Estimates, from a fitted model

# ML-estimated longitudinal sound velocity [m/s]; ML-estimated formation enthalpy [eV/atom]
NdAg3Sb2 (space group P-3m1) 3483 -0.46
HoTe₁₂ 2707 -0.23
NaZn₂Cd₂Sb₃ 2992 -0.20
Sr₄SbAs₀.₉₅P₀.₀₅O 4382 -1.74
Ru₂Si₀.₃₉Sn₀.₆Bi₀.₀₀₂S₀.₀₀₈ 5438 -0.14
Eu₂BeP₂ 4537 -1.19
Ge₀.₉Ir₀.₉₈Pd₁.₀₈Pt₀.₀₄ 4459 -0.36
Co₀.₉₄Ni₀.₀₆Sb₃ 4796 -0.16
Sr₀.₈Ba₁.₂I₂O 2852 -2.46
Na₂GeCl₆ 3100 -1.53
Zr₃AlCN 7338 -1.19
YPt0.92Fe0.08Sb 4421 -1.22
MnFe₂Sb₂(IO₄)₆ 4051 -0.86
Mn₂ZnSb₂ 3832 -0.16
Lu₂ZrZnSb₂ 4139 -0.87
Gd₀.₉₉Mg₀.₀₁ 2920 -0.07
YGePt 4486 -1.16
AlGe₂NaO₆ 6867 -2.42
LiZn₀.₇₈Ga₀.₂₂ 4347 -0.25
Ti₂CTe 6095 -0.95
SrNi₄S (space group Cmcm) 5066 -0.51